Estimated by a model fitted to DFT

| compound | space group | case | functional | binding energy (Fermi level at the host's own trapped hole's level) [eV] |
|---|---|---|---|---|
| monoclinic HfO2 | P21/c | nearest-neighbor pair of substitutional indium on the hafnium sublattice and a Be_Hf substitution | surrogate HSE06 | 0.96 |